Surrogate-model predictions

ML-HSE06 gives a complex of I in place of one O atom and substitutional W on the Hf sublattice in HfO2 (Pca21) a binding energy (positive if they attract) (I_O(+1) + W_Hf(-2) → I_O–W_Hf(-1)) of 1.65 eV.
ML-estimated HSE06 predicts that Mn substituting for Si and the Ge_Si substitutional defect on neighbouring sites in 3C-SiC has a complex binding energy, Ge_Si(0) + Mn_Si(+1) → Ge_Si–Mn_Si(+1) of -0.02 eV.
ML-predicted r2SCAN predicts that interstitial Co [+3] in monoclinic ZrO2 has a diffusion barrier of 3.19 eV.
estimated HSE06 gives one Zn atom in place of a host Al atom and the Co_i defect on neighbouring sites in α-Al2O3 a binding energy associated with Zn_Al(-1) + Co_i(-1) → Zn_Al–Co_i(-2) of 0.14 eV.